Estimated by a model fitted to DFT

Task: estimate the estimated r2SCAN+rVV10 result for Ta4AlC3 (0001) on top of AlAs (111)B (remark: this method failed a lab check: work of separation).
Answer: work of interfacial separation 3.3 J/m²

Q: What does estimated r2SCAN+rVV10 give for MgBe2N2 (10-11) on top of ZnO (11-20)?
A: The work of interfacial separation is 1.1 J/m².

Task: estimate the estimated r2SCAN+rVV10 result for fcc Co (111) on top of cubic GaN (111)A (remark: this method failed a lab check: work of separation).
Answer: work of interfacial separation 3.8 J/m²

Q: What does estimated r2SCAN+rVV10 give for CeO2 (111) on top of Rb2S3 (110)?
A: The work of interfacial separation is 0.4 J/m².

Task: estimate the estimated r2SCAN+rVV10 result for R-3m RbLuSe2(0001) on F-43m AlAs(111)B.
Answer: work of interfacial separation 0.6 J/m²

Q: What does estimated r2SCAN+rVV10 give for P63/mmc Nb2AlC(10-10) on Fm-3m PmPo(100)?
A: The work of interfacial separation is 1.5 J/m².

Task: estimate the estimated r2SCAN+rVV10 result for Pnnm OsP2(010) on Pnma Ca2SiO4(010).
Answer: work of interfacial separation 0.9 J/m²

Task: estimate the estimated r2SCAN+rVV10 result for Mo2C (101) on top of Ac (111).
Answer: work of interfacial separation 3 J/m²

Task: estimate the estimated r2SCAN+rVV10 result for YAg (111) on top of V (100).
Answer: work of interfacial separation 2.8 J/m²

Task: estimate the estimated r2SCAN+rVV10 result for Au2O3 (100) on top of Cu3PSe4 (010).
Answer: work of interfacial separation 1.6 J/m²

Q: What does estimated r2SCAN+rVV10 give for RuAl (110) on top of In (101)?
A: The work of interfacial separation is 2.6 J/m².

Q: What does estimated r2SCAN+rVV10 give for P4/nmm LaCuOSe(102) on P4mm BaTiO3(100)?
A: The work of interfacial separation is 1.5 J/m².

Q: What does estimated r2SCAN+rVV10 give for I4/mmm Cs2HgO2(101) on Pnma Sn2S3(001)?
A: The work of interfacial separation is 0.3 J/m².

Task: estimate the estimated r2SCAN+rVV10 result for Cu6Sn5 (001) on top of Ir (111).
Answer: work of interfacial separation 3.3 J/m²

Q: What does estimated r2SCAN+rVV10 give for P63/mmc Tc(0001) on P-3m1 Cs2PtC2(10-10) (remark: this method failed a lab check: work of separation)?
A: The work of interfacial separation is 0.7 J/m².

Task: estimate the estimated r2SCAN+rVV10 result for I4/mmm HfH2(101) on I4/mmm In(101).
Answer: work of interfacial separation 1.9 J/m²